crystal  space group  system  method  remark  result
Pt2Pd5Al  #55  -  ML-DFT-r2SCAN  -  formation energy -0.36 eV/atom
ordered Ba0.5Sr3.5Al7CoSi8  #38  neutral Si monovacancy (VSi), Si-rich  ML-DFT-r2SCAN  -  formation energy 0.53 eV
amorphous Sb16Te37S47  -  -  ML-r²SCAN+rVV10  a learned potential made the glass  Young's modulus 18.5 GPa
Pmmn Cu3Sn(100) on R-3m KSmS2(10-14)  -  -  ML-r²SCAN+rVV10 with HSE06 band edges  this method failed a lab check; 4f levels left out  electron barrier 0.99 eV